compound; space group; functional; K0 [GPa]
MgRh2Pd2; P-3m1; ML-r2SCAN meta-GGA; 170